crystal & functional & remark & Young's modulus [GPa] \\
\hline
amorphous (Ti₀.₃₉Si₀.₃₈Hf₀.₂₃)O₂ & ML-r2SCAN+rVV10 & a learned potential made the glass & 94 \\